Estimated by a model fitted to DFT

| Compound | Symmetry | Case | Method | Remark | Result |
|---|---|---|---|---|---|
| θ-Al₂O₃ | - | Co hopping between interstitial positions, doubly positive | ML-r2SCAN | - | migration barrier 0.54 eV |
| alpha-Ge | - | defect pair of vanadium on a lattice site and interstitial vanadium | estimated HSE06 | shallow levels aren't counted | transition level above valence band (+1/0) 0.39 eV |
| diamond (C) | - | defect pair of O on a lattice site and the C self-interstitial | ML-estimated HSE06 | shallow levels aren't counted | transition level above valence band (-1/-2) 5.13 eV |
| hexagonal La₂O₃ | - | Cu hopping between interstitial positions, net charge 0 | ML-r2SCAN | - | migration barrier 0.53 eV |
| α-quartz SiO₂ | P3₂21 | defect pair of a Ga substitutional on O and a Zn substitutional on Si | ML-estimated HSE06 | shallow levels aren't counted | transition level above valence band (+3/+2) 1.37 eV |
| C-type Y₂O₃ | - | defect pair of an Al substitutional on Y and interstitial C | surrogate HSE06 | - | binding energy (positive if they attract) (Al_Y(0) + C_i(+1) → Al_Y–C_i(+1)) 1.36 eV |
| zinc-blende CdTe | - | P hopping between interstitial positions, singly negative | surrogate HSE06 | - | migration barrier 0.77 eV |
| monoclinic HfO₂ | P2₁/c | defect pair of a Na substitutional on Hf and a Ti substitutional on Hf | surrogate HSE06 | shallow levels aren't counted | transition level below conduction band (0/-1) 4.87 eV |
| 2H-WS2 | P63/mmc | Mn on W's site next to a vacancy of S | estimated HSE06 | - | binding energy (positive if they attract) (Mn_W(0) + v_S(0) → Mn_W–v_S(0)) 0.4 eV |
| cuprite Cu₂O | - | C hopping between interstitial positions, doubly positive | estimated HSE06 | - | migration barrier 1.14 eV |
| 2H-MoS2 | P63/mmc | Se on S's site next to Te on S's site | ML-predicted HSE06 | - | binding energy (positive if they attract) (Fermi level at the valence band's top) -0.11 eV |
| zinc-blende GaP | - | migration of the As_{P}–V_{P} pair, singly negative | ML-predicted HSE06 | - | migration barrier 2.79 eV |
| zinc-blende AlAs | F-43m | I on As's site next to interstitial Na | estimated HSE06 | shallow levels aren't counted | transition level above valence band (+3/+1) 1.41 eV |
| wurtzite AlN | P63mc | Se on N's site next to Y on Al's site | surrogate HSE06 | - | binding energy (positive if they attract) (Se_N(0) + Y_Al(0) → Se_N–Y_Al(0)) 0.27 eV |
| 4H-SiC | - | defect pair of a Pd substitutional on Si and interstitial Na | ML-predicted HSE06 | - | binding energy (positive if they attract) (between neutral defects) 2.81 eV |
| ZnSe | F-43m | Co migration by the interstitial mechanism, zinc-blende, charge +1 | estimated r2SCAN | - | migration barrier 0.41 eV |
| Hf1 O4 Zr1 | Pc | defect pair of a Re substitutional on Hf and an O vacancy, ordered arrangement of the alloy atoms | surrogate HSE06 | - | binding energy (positive if they attract) (Re_Hf(-3) + v_O(-1) → Re_Hf–v_O(-4)) 1.12 eV |
| rhombohedral LaAlO₃ | - | defect pair of a Nb substitutional on La and an Al vacancy | ML-estimated HSE06 | - | binding energy (positive if they attract) (Nb_La(0) + v_Al(-3) → Nb_La–v_Al(-3)) 0.31 eV |
| zinc-blende SiGe | - | defect pair of a B substitutional on Si and a Cr substitutional on Si, ordered arrangement of the alloy atoms | ML-HSE06 | - | binding energy (positive if they attract) (B_Si(-1) + Cr_Si(+1) → B_Si–Cr_Si(0)) 0.28 eV |
| periclase (MgO) | - | defect pair of a B substitutional on Mg and interstitial Ni | surrogate HSE06 | shallow levels aren't counted | transition level above valence band (+3/+2) 1.95 eV |
| diamond cubic Si | Fd-3m | defect pair of Al on a lattice site and Au on a lattice site | ML-predicted HSE06 | - | binding energy (positive if they attract) (Fermi level at the conduction band's bottom) 0.31 eV |
| orthorhombic Si₂N₂O | - | Au hopping between interstitial positions, net charge 0 | ML-estimated r2SCAN | - | migration barrier 0.51 eV |
| monoclinic ZrO2 | P21/c | In on Zr's site next to interstitial F | estimated HSE06 | - | binding energy (positive if they attract) (between neutral defects) 1.46 eV |
| wurtzite ZnO | - | Ar hopping between interstitial positions, net charge 0 | ML-HSE06 | - | migration barrier 0.85 eV |